Approximate values from a learned model for real and hypothetical materials (not first-principles results):

We ran ML-r²SCAN on the (311) surface of KBa7Ir4Nb4O24 in P-43m and found that its surface formation energy is 1.38 J/m².
We ran ML-r²SCAN on In4Re6Cl9F9 in C2/m and found that its mh* is 6.7 mₑ.
When P-4m2 InGaAs2(100) [zincblende (110)]/P-62m NaO(10-10) is calculated with ML-r2SCAN+rVV10 with HSE06 band edges, the barrier height for holes going from InGaAs2 to NaO is 1.73 eV.
We ran ML-r2SCAN+rVV10 on NaTeI4 in I-4m2 and found that its intraband plasma frequency is 4.24 eV.
We ran ML-HSE on the (010) surface of GaSb(P2O7)2 in Pna21 (from the bulk band edges) and found that its valence band maximum below the vacuum level is 11.35 eV.
We ran ML-r2SCAN+rVV10 on Ra3SrSn2S8 in Fmm2 and found that its shear modulus is 17.4 GPa.
When a solid solution of iodine in rhodium at a temperature of 900 K is calculated with ML-r²SCAN, the GB segregation free energy is -1.27 eV.
When Cu4O in Pma2 is calculated with ML-r²SCAN, the estimated bandgap energy is 0.00 eV.
When amorphous SiO2/HfO2 with an oxide layer of 50% Mo and 50% Ca is calculated with ML-r²SCAN (remark: a learned potential made the glass; this method failed a lab check; the HfO2 is largely crystalline), the threshold-voltage change (ΔVTH) is -0.521 V.
We ran ML-r2SCAN+U on Na6Mn2O7 in P63mc and found that its compression modulus is 56 GPa.
We ran ML-r2SCAN+rVV10 with HSE06 band edges on the Pm-3m LaPb3(100)/Pnma BaCu2Se2(100) interface (remark: this method failed a lab check) and found that its n-type SBH is 0.67 eV.
When Sr2InS3 in Pnma is calculated with ML-r2SCAN+rVV10 (remark: without LO-TO splitting), the highest Γ-point phonon frequency is 309 1/cm.
We ran ML-r2SCAN+U on CrN3O6 in P-1 and found that its ΔEf is -0.73 eV/atom.
When a Ga0.3125Al0.6875As/Ga0.75Al0.25As heterostructure (substrate: GaSb(001)) is calculated with ML-HSE06+SOC (remark: this method failed a lab check), the barrier height for electrons going from Al0.6875Ga0.3125As to Al0.25Ga0.75As is -0.33 eV.
We ran ML-r2SCAN+rVV10 on R-3m MoB2(10-14) grown on I4/mcm W5Si3(100), fit 3 (remark: this method failed a lab check) and found that its ideal work of separation is 3.11 J/m².
When Zr6CoCu4Au in I222 is calculated with ML-r²SCAN, the intraband plasma frequency is 2.17 eV.
We ran ML-r²SCAN on Mg3Au2In in P4/mmm and found that its shear modulus is 21.3 GPa.
When amorphous Hf0.84Al0.16O0.86N0.71 is calculated with ML-r2SCAN+rVV10 (remark: a learned potential made the glass), the density ρ is 9.26 g/cc.
When Al12Zn3Ni4Pd3 in P-6m2 is calculated with ML-r²SCAN, the estimated bandgap energy is 0.00 eV.
When P212121 As2O5(101) grown on R-3m KHoS2(0001) is calculated with ML-r2SCAN+rVV10 (remark: this method failed a lab check), the ideal work of separation is 0.95 J/m².
When amorphous (SiO2)0.837(La2O3)0.081(Al2O3)0.081 is calculated with ML-r²SCAN (remark: a learned potential made the glass), the estimated Eg including tail states is 4.42 eV.
We ran ML-HSE on Sc6Ge2Te5Pb2S8 in P21 and found that its estimated bandgap energy is 1.15 eV.
We ran ML-r²SCAN on PdTi3 in Cmcm and found that its intraband plasma frequency is 2.41 eV.
We ran ML-r2SCAN+U+rVV10 on Rb2PbMnCl6 in Fm-3m and found that its ΔEf is -1.81 eV/atom.